Learned estimates of DFT results

formula  symmetry  case  method  ionisation energy [eV]
MgBe3Te4PtS2  P4  (110) surface  ML-r²SCAN  5.51